A machine-learned model estimated all of the following values to approximate the stated functional; they are not calculations or measurements. Some random noise has been added.

Estimated pair stabilization energy (energy saved by combining two neutral defects into a neutral complex) for a single Ru interstitial paired with interstitial Ta at nearest-neighbour distance in SiGe (ML-predicted HSE06): 1.3 eV.
For the neutral complex binding energy for interstitial Cu next to an extra Sc atom between lattice sites in SiGe, the ML-predicted HSE06 value is 1.1 eV.
In the ML-predicted HSE06 description of Na occupying one Si site directly beside Be at a site normally held by Ge in SiGe, ordered as zinc blende (the real alloy is random), the neutral binding energy (referenced to the two isolated neutral defects, positive if pairing is favoured) is about 1.50 eV.
Note that the ML-predicted HSE06 binding energy (drop in energy from two distant neutral defects to one neutral pair) for the Fe-on-Ge substitution directly beside Nb occupying one Si site in SiGe, ordered as zinc blende (the real alloy is random) is about 2.5 eV.
When a single Ca atom replacing Si immediately neighbouring Au at an interstitial site in silicon is treated with ML-predicted HSE06, the defect-pair binding energy (all species neutral, positive for attraction) is 2.6 eV.
The ML-predicted HSE06 functional places the overall cluster binding energy (all species neutral, positive when more stable than the fully separated parts) for the In2Al2V complex in Si at about 5.72 eV.
If you need the interstitial trapping energy (energy before capture minus energy after, neutral charge states throughout) for F at an interstitial site trapped by a cluster of one B substituted next to a vacancy in silicon, ML-predicted HSE06 gives 2.97 eV.
The ML-predicted HSE06 functional places the binding energy (drop in energy from two distant neutral defects to one neutral pair) for an extra Mn atom between lattice sites directly beside one Zn atom in place of a host Ge atom in SiGe at 1.83 eV.
The predicted total neutral-cluster binding energy for the vacancy-dopant cluster Te2As2V in silicon, using ML-predicted HSE06, is 9.5 eV.
The value we adopt for the ML-predicted HSE06 cluster binding energy (isolated neutral vacancy and dopants minus the neutral cluster) of the dopant-decorated vacancy Al2S2V in Ge is 5.6 eV.
